Estimated by a model fitted to DFT

A Se–Li defect pair (Se_O–Li_Al) in sapphire (Al2O3) was studied in ML-estimated hybrid DFT (HSE06), where its binding energy (positive if they attract) (Li_Al(-2) + Se_O(0) → Li_Al–Se_O(-2)) equals 0.39 eV. Interstitial H next to interstitial Ni in monoclinic HfO2 in P21/c was studied in estimated hybrid DFT (HSE06), where its binding energy (positive if they attract) (H_i(-1) + Ni_i(0) → H_i–Ni_i(-1)) equals 0.46 eV.